Machine-learning estimates, not calculations

{"compound": "bulk 2H-MoS2", "system": "1NN complex of the Li-on-Mo substitution with Se substituting for S", "method": "ML-HSE06", "binding energy, neutral complex from neutral partners [eV]": 0.33}
{"compound": "β-Si3N4", "system": "Mn on Si's site next to N on Si's site", "method": "ML-predicted HSE06", "remark": "shallow levels aren't counted", "distance of the +1/0 level below the conduction band [eV]": 4.68}
{"compound": "orthorhombic Si2N2O", "system": "Ta substituting for Si paired with the Mg-on-Si substitution at nearest-neighbour distance", "method": "ML-predicted HSE06", "binding energy at E_F = the valence band's top [eV]": 0.41}
{"compound": "silicon", "system": "vanadium at an interstitial site next to Cl at an interstitial site", "method": "ML-estimated HSE06", "E_b for E_F at the VBM (energy released on pairing) [eV]": 0.1}
{"compound": "wurtzite BeO", "space_group": "P63mc", "system": "Cr at an interstitial site paired with F on the O sublattice at nearest-neighbour distance", "method": "surrogate HSE06", "binding energy (positive if they attract) (between neutral defects) [eV]": 2.22}
{"compound": "monoclinic HfO2", "space_group": "P21/c", "system": "complex of C on the O site and a Na interstitial", "method": "estimated HSE06", "remark": "shallow levels aren't counted", "thermodynamic +2/0 level above the valence band [eV]": 2.67}
{"compound": "cubic diamond (C)", "system": "I on C's site next to Sn on C's site", "method": "surrogate HSE06", "energy released by the reaction I_C(+2) + Sn_C(0) → I_C–Sn_C(+2) [eV]": -0.81}
{"compound": "wurtzite AlN", "system": "Ta_Al-H_i pair", "method": "ML-HSE06", "remark": "shallow levels aren't counted", "transition level above valence band (+1/0) [eV]": 4.31}
{"compound": "SiC", "space_group": "P63mc", "system": "ruthenium migration by the interstitial mechanism, 4H, charge +1", "method": "ML-r2SCAN", "migration energy [eV]": 2.19}
{"compound": "BN", "system": "La interstitial in the +3 charge state, zinc-blende", "method": "ML-predicted r2SCAN", "migration barrier [eV]": 3.19}
{"compound": "bixbyite Y2O3", "system": "hafnium atom occupying an yttrium site next to a Na_i interstitial", "method": "ML-HSE06", "binding energy, neutral complex from neutral partners [eV]": 0.51}
{"compound": "A-type La2O3", "system": "nearest-neighbor pair of magnesium at a lanthanum site and carbon substituting for lanthanum", "method": "ML-estimated HSE06", "fixed-charge binding energy (q = +2) [eV]": 1.01}
{"compound": "monoclinic Ga2O3", "system": "one As atom in place of a host O atom adjacent to P on the O sublattice", "method": "ML-HSE06", "binding energy, neutral complex from neutral partners [eV]": 1.83}
{"compound": "α-quartz SiO2", "system": "Na_i defect directly beside substitutional Lu on the Si site", "method": "ML-predicted HSE06", "binding energy (positive if they attract) (between neutral defects) [eV]": 6.89}
{"compound": "baddeleyite (ZrO2)", "system": "complex of Be on the Zr site and Nb replacing a Zr atom", "method": "surrogate HSE06", "remark": "shallow levels aren't counted", "E(-2/-3) − E_VBM [eV]": 4.79}
{"compound": "wurtzite GaN", "system": "interstitial Cu atom as a nearest neighbour of a single Ga atom replacing N", "method": "estimated HSE06", "binding energy (positive if they attract) (Fermi level at the conduction band's bottom) [eV]": 1.8}
{"compound": "In2O3", "space_group": "Ia-3", "system": "P in interstitial configuration in the +1 charge state, bixbyite", "method": "ML-estimated r2SCAN", "migration energy [eV]": 1.68}
{"compound": "GaSb", "space_group": "F-43m", "system": "interstitial P diffusion, zinc-blende, charge +1", "method": "surrogate HSE06", "migration energy [eV]": 0.59}
{"compound": "zinc-blende CdTe", "system": "Cu(Cd) diffusing via V(Cd) in charge state -3", "method": "ML-predicted r2SCAN", "migration energy [eV]": 1.18}
{"compound": "InGaZnO4", "space_group": "P2/m", "system": "first-neighbour pair formed by K substituting for Ga and F substituting for O, an ordered alloy", "method": "ML-estimated HSE06", "neutral complex dissociation energy [eV]": 3.14}
{"compound": "rutile GeO2", "space_group": "P42/mnm", "system": "single Ni interstitial immediately neighbouring the Fe_i defect", "method": "surrogate HSE06", "binding energy (positive if they attract) (between neutral defects) [eV]": 0.58}
{"compound": "MgO", "space_group": "Fm-3m", "system": "complex of Ag at a Mg site and an extra, interstitial F atom", "method": "surrogate HSE06", "defect-pair binding energy for Ag_Mg(0) + F_i(-1) → Ag_Mg–F_i(-1) [eV]": 0.46}
{"compound": "theta-Al2O3", "system": "N on O's site next to Sr on Al's site", "method": "surrogate HSE06", "binding energy (positive if they attract) (N_O(+1) + Sr_Al(+1) → N_O–Sr_Al(+2)) [eV]": 2.52}
{"compound": "zircon-type HfSiO4", "system": "Ag_Hf substitutional defect next to Mg on the Si sublattice", "method": "ML-estimated HSE06", "remark": "shallow levels aren't counted", "thermodynamic -2/-3 level above the valence band [eV]": 2.14}
{"compound": "zinc-blende ZnTe", "system": "complex of Ca on the Zn site and interstitial Te", "method": "ML-HSE06", "remark": "shallow levels aren't counted", "+1/0 level, VBM-referenced [eV]": 0.3}
{"compound": "ZB GaAs", "system": "complex of Be at a Ga site and an Y_Ga substitution", "method": "ML-estimated HSE06", "fixed-charge binding energy for Be_Ga(-1) + Y_Ga(0) → Be_Ga–Y_Ga(-1) [eV]": 0.13}
{"compound": "YOF", "space_group": "R-3m", "system": "Ti migration by the interstitial mechanism, rhombohedral, charge +1", "method": "surrogate r2SCAN", "hopping barrier for long-range diffusion [eV]": 1.98}
{"compound": "diamond-cubic Ge", "space_group": "Fd-3m", "system": "first-neighbour pair formed by Al at a site normally held by Ge and Mg at a site normally held by Ge", "method": "surrogate HSE06", "stabilization energy of the pair in Al_Ge(-1) + Mg_Ge(-2) → Al_Ge–Mg_Ge(-3) [eV]": -1.02}
{"compound": "zircon, ZrSiO4", "system": "1NN complex of Br on the O sublattice with In at a site normally held by Si", "method": "ML-HSE06", "remark": "shallow levels aren't counted", "distance of the +2/+1 level below the conduction band [eV]": 6.06}
{"compound": "HfZrO4", "space_group": "Pc", "system": "interstitial Fe next to interstitial K, an ordered alloy", "method": "surrogate HSE06", "remark": "shallow levels aren't counted", "+3/+2 level relative to the VBM [eV]": 2.45}
{"compound": "cubic ZnS", "system": "O interstitial with interstitial K as its nearest neighbour", "method": "ML-HSE06", "pair binding energy for a Fermi level at the conduction band's bottom [eV]": 1.03}
{"compound": "ZnO", "system": "Fe on the Zn site paired with a Zn vacancy carrying total charge -1, wurtzite", "method": "ML-HSE06", "activation energy for migration [eV]": 1.19}